At the ML-r²SCAN+rVV10 with HSE06 band edges level, Cs₂O(0001) on BaSnF₆(112̄0) shows a valence offset (film less substrate) of 6.9 eV.